# Output of a DFT surrogate for real and hypothetical materials (not calculations)

Compound	Symmetry	Functional	Remark	Predicted band gap [eV]
NiAgPt₂RhAu	#12	ML-HSE06	-	0.0
Cs₂Cu₂CrTe₄	#12	ML-HSE06	-	0.0
Ni₃ZnO₄	#31	ML-HSEsol	-	2.8
RbNiUSe₃	#63	ML-HSE06	-	1.1
Na₅Cu₃Hf₄O₁₂	#189	ML-HSEsol	-	3.6
strontium orthoarsenate	#66	ML-HSE06	-	5.8
GaCr2Zr2S8	Imm2	ML-HSE06	-	0.4
Rb₂SnTa₂O₇	#44	ML-HSE06	-	3.1
RbTlIn₂Te₂O₈	#14	ML-HSE06	-	3.9
HgBeTe₂	#128	ML-HSE06	-	1.5
RbPbLaBr₆	#163	ML-HSE06	-	5.0
MgBe₃In₃GaSb₄Te₄	#160	ML-evGW0	-	1.3
RbSnGaAlP₃	#36	ML-HSE06	-	1.5
Cs₂PuBr₄Cl₂	#12	ML-HSE06	-	2.3
K₉CuSb₁₄H₁₂N₆Cl₂₉	#14	ML-HSE06	-	2.5
Sr₃Ca₂Mn₅Se₄S₆	#1	ML-DD-r²SCANH with spin-orbit coupling	-	3.3
LiErSe₂	#166	ML-GW (G0W0 from r²SCAN)	4f levels left out	3.2
La2ZrN2S2	I4/mmm	ML-HSE06	-	1.5
Sc5BeGaSi2B2	P3121	ML-HSE06	-	0.0
Sr₅Sb₂Te₂	#6	ML-HSE06	-	1.6
C₁₃H₁₂N₂O₂	#9	ML-HSE06	-	3.5
Zr3P2S2	Cmmm	ML-HSE06	-	0.0
Ti₂Ni₆Te₄Se₁₁	#217	ML-HSE06	-	0.2
CAuCl₂F₃	#64	ML-HSE06	-	3.3